# Learned estimates of DFT results for materials that may not exist

compound, theory, remark, result
interface of Ge with SiGe (93.75% Ge) on Si(001), ML-HSE06 + spin-orbit coupling, this method failed a lab check, CBO (Si0.0625Ge0.9375 relative to Ge) -0.03 eV
interface of Al0.875Ga0.125As0.3125Sb0.6875 with In0.75Al0.25As0.5625P0.4375 on GaP0.3125Sb0.6875(001), ML-HSE06 + spin-orbit coupling, this method failed a lab check, CBO (In0.75Al0.25As0.5625P0.4375 relative to Al0.875Ga0.125As0.3125Sb0.6875) -0.59 eV
interface of InGaAs (87.5% In) with Hg0.4375Zn0.5625Se0.8125Te0.1875 on InP(001), ML-HSE06 + spin-orbit coupling, this method failed a lab check, CBO (Hg0.4375Zn0.5625Se0.8125Te0.1875 relative to In0.875Ga0.125As) 0.06 eV
GaAs/ZnS0.625Se0.1875Te0.1875 on Si(001), ML-HSE06 + spin-orbit coupling, this method failed a lab check, CBO (ZnS0.625Se0.1875Te0.1875 relative to GaAs) 0.06 eV
interface of ZnCdSe (25% Zn) with ZnMgTe (68.75% Zn) on Zn0.5Cd0.5Te(001), ML-HSE06 + spin-orbit coupling, this method failed a lab check, CBO (Zn0.6875Mg0.3125Te relative to Zn0.25Cd0.75Se) 1.23 eV
interface of AlGaAs (43.75% Al) with Ge on GaAs(001), ML-HSE06 + spin-orbit coupling, this method failed a lab check, CBO (Ge relative to Al0.4375Ga0.5625As) -0.30 eV
interface of In0.625Ga0.375As0.9375P0.0625 with InP on GaAs(001), ML-HSE06 + spin-orbit coupling, this method failed a lab check, CBO (InP relative to In0.625Ga0.375As0.9375P0.0625) 0.29 eV
Ge/Hg0.3125Zn0.6875Se on Si(001), ML-HSE06 + spin-orbit coupling, this method failed a lab check, CBO (Hg0.3125Zn0.6875Se relative to Ge) -0.47 eV
interface of GaAsP (31.25% P) with Al0.8125Ga0.1875As0.5Sb0.5 on AlSb(001), ML-HSE06 + spin-orbit coupling, this method failed a lab check, CBO (Al0.8125Ga0.1875As0.5Sb0.5 relative to GaAs0.6875P0.3125) 0.83 eV
interface of AlPSb (93.75% Sb) with InAlP (81.25% In) on GaSb(001), ML-HSE06 + spin-orbit coupling, this method failed a lab check, CBO (In0.8125Al0.1875P relative to AlP0.0625Sb0.9375) -0.72 eV
interface of ZnSeTe (25% Te) with MgS0.3125Se0.1875Te0.5 on ZnS0.0625Te0.9375(001), ML-HSE06 + spin-orbit coupling, this method failed a lab check, CBO (MgS0.3125Se0.1875Te0.5 relative to ZnSe0.75Te0.25) 0.72 eV
interface of AlAsSb (43.75% Sb) with MgSTe (37.5% Te) on GaAs(001), ML-HSE06 + spin-orbit coupling, this method failed a lab check, CBO (MgS0.625Te0.375 relative to AlAs0.5625Sb0.4375) 0.19 eV